Learned estimates of DFT results for possibly hypothetical materials.

Sr5Zn3Te8 (space group R-3m), at 300 K; ML-r²SCAN+rVV10; phonon frequency at which cumulative κ<sub>lat</sub> reaches 90% of the total 78 cm-1
Mn<sub>3</sub>Ag<sub>2</sub>PdPt<sub>18</sub> (space group P4<sub>2</sub>/mmc, No. 131); ML-r²SCAN; −ε′/ε″ (633 nm) 0.63
Bi<sub>2</sub>ZrO<sub>5</sub> (space group P1, No. 1); ML-r²SCAN; effective hole mass for density of states calculations 3.57 m0
Ni2Ga6Te (space group Cmmm); ML-r²SCAN; maximum magnetic moment on an individual atom 0.204 μ_B
Mg<sub>2</sub>La<sub>2</sub>ZnMo<sub>2</sub>O<sub>12</sub> (space group P3, No. 143); ML-r²SCAN; absolute infrared intensity of the most intense band 2956 km/mol
SrNbInPO7 (space group Cc, no. 9); ML-r²SCAN; polaron binding energy for electrons 263 meV
K2GeO3 (space group P31); ML-r²SCAN; cohesive energy E<sub>c</sub> 4.27 eV/atom
Ba<sub>2</sub>Pt<sub>2</sub>GaZn<sub>3</sub> (space group I4<sub>1</sub>/acd, No. 142); ML-r²SCAN; mean sound velocity v<sub>m</sub> 1.76 km s⁻¹
ZrCa<sub>2</sub>(CN<sub>2</sub>)Br<sub>3</sub> (1 0 0) (space group Fd-3m, No. 227), from the bulk band edges; ML-r²SCAN; electron affinity χ 3.01 eV
ordered Al0.25In0.25Ga0.5 (space group Cmcm, no. 63); ML-r²SCAN; luminous transmittance T<sub>lum</sub> for a 10 nm thin film 9.2 %
C<sub>3</sub>H<sub>16</sub>V<sub>2</sub>Bi<sub>2</sub>O<sub>8</sub> (space group C2/c, No. 15); ML-r²SCAN+rVV10; effective hole mass for density of states calculations 8.4 m0
Cs2Rb3PuO6 (space group C2/m); ML-r²SCAN+U; effective hole mass for density of states calculations 7.2 m0